- niobium titanium oxynitride glass (Ti/(Nb+Ti) = 0.26, N/(N+O) = 0.64): ML-r2SCAN+rVV10 (remark: a learned potential made the glass) E_form -1.9 eV per atom
- hafnium indium gallium oxynitride glass (In/(Hf+In+Ga) = 0.18, Ga/(Hf+In+Ga) = 0.11, N/(N+O) = 0.3): ML-r2SCAN with HSE06's shift (remark: a learned potential made the glass; this method failed a lab check) estimated Tauc band gap 3.3 eV
- amorphous Ge93Al7 oxide: ML-hybrid DFT (HSE06) (remark: a learned potential made the glass) estimated E_gap (incl. tail states) 4.8 eV
- Sr2PdMgN4 (space group Amm2): ML-DFT (r2SCAN) bulk modulus B 75 GPa
- RhTeBr (space group Pmmn): ML-r2SCAN+rVV10 formation enthalpy -0.5 eV per atom
- Sb0.72S0.26Ge0.02 glass: ML-r2SCAN with HSE06's shift (remark: a learned potential made the glass; this method failed a lab check) estimated Tauc band gap 0.3 eV
- Hg2W3O9(TeO3) (space group P31c): ML-DFT (r2SCAN) (remark: without LO-TO splitting) highest-frequency Γ mode without LO–TO splitting 988 cm⁻¹
- Ce2Np2S7 (space group P3): ML-DFT (r2SCAN) estimated electronic band gap 0.2 eV
- TiTa7 (space group Im-3m), neutral vacant Ta site (VTa), Ta-rich: ML-DFT (r2SCAN) defect formation enthalpy ΔHf 2.9 eV
- Rh2Ge on Ga2AsP(001): ML-DFT (r2SCAN) γ_int 0.7 J/m^2
- molybdenum diselenide (0001)/BaAgP(11-20) junction: ML-r2SCAN+rVV10 with HSE06 band edges VBO (MoSe2 − BaAgP) -1.0 eV
- SrSn0.75Ge0.25O3/lanthanum scandate, (001) orientation, at the in-plane lattice constant of NdGaO3: an ML model of a dielectric-dependent hybrid + SOC (remark: this method failed a lab check) VBO (SrSn0.75Ge0.25O3 − LaScO3) -0.7 eV
- interface between VPt3 and indium phosphide (100): ML-r2SCAN with HSE06 band edges (remark: this method failed a lab check) electron barrier height 0.4 eV
- monolayer MoSSe (Se side down) on V(110): ML-r2SCAN+rVV10 with HSE06 band edges (remark: this method failed a lab check) electron barrier height 1.0 eV
- Ca2YVAs4 (space group P21): ML-DFT (r2SCAN) me* 1.3 m0
- Gd3BiO4I4 (space group Amm2): ML-r2SCAN+rVV10 formation enthalpy -2.5 eV per atom
- In0.3125Ga0.6875Sb/AlAs0.125Sb0.875, (001) orientation, at the in-plane lattice constant of GaSb: ML-HSE06 + SOC (remark: this method failed a lab check) VBO (In0.3125Ga0.6875Sb − AlAs0.125Sb0.875) 0.6 eV
- sodium chloride (001)/silver(111) interface: ML-r2SCAN+rVV10 with HSE06 band edges electron barrier height 2.9 eV
- Ru(S) alloy at 750 K: ML-DFT (r2SCAN) grain boundary segregation free energy -1.6 eV
- In3CoP4 (space group P-43m), Si on P's site: ML-hybrid DFT (HSE06) (remark: further charges may be stable) donor level (+/0) above Ev 0.2 eV
- silicon boron oxynitride glass (B/(Si+B) = 0.07, N/(N+O) = 0.43): ML-DFT (r2SCAN) (remark: a learned potential made the glass) static dielectric constant ε0 5.6
- aluminum diboride (0001) deposited on BaAu2P4(111): ML-r2SCAN+rVV10 with HSE06 band edges (remark: this method failed a lab check) electron barrier height 0.5 eV
- Ca3Y3In6Ni4 (space group C2/m): ML-DFT (r2SCAN) shear modulus 30 GPa
- sodium(100) deposited on bismuth stannate (110): ML-r2SCAN+rVV10 with HSE06 band edges (remark: this method failed a lab check) electron barrier height 0.5 eV
- Nd3CrO6 (space group Cmc21), native O interstitial (O_i): ML-r2SCAN with HSE06 band edges (remark: further charges may be stable; 4f levels left out) donor level (+/0) above Ev 0.6 eV
- In10Bi3Sb3S6 (space group Pmm2): ML-DFT (r2SCAN) shear modulus 15 GPa
- Fr2KNb3Sb2O12 (space group P-62m), (0001) surface plane: ML-DFT (r2SCAN) IP 4.4 eV
- InSi2Sb (space group P41212): ML-GW (G₀W₀@r2SCAN) estimated electronic band gap 1.1 eV
- TiV7Co7P8Ir (space group P4mm): ML-DFT (r2SCAN) average linear thermal expansivity at T = 300 K 9 ×10⁻⁶ K⁻¹
- RbCa4As3 (space group R-3m), (10-14) surface plane: ML-r2SCAN+rVV10 IP 3.3 eV
- TbNd4Mg3Ni2O12 (space group Pmma): ML-DFT (r2SCAN) bulk modulus B 154 GPa
- Cd3ZnSe4 (space group I-42m), native Cd interstitial (Cd_i), in the growth that favours it most: ML-r2SCAN+rVV10 with HSE06 band edges (remark: further charges may be stable) formation energy for EF in the middle of the band gap 0.9 eV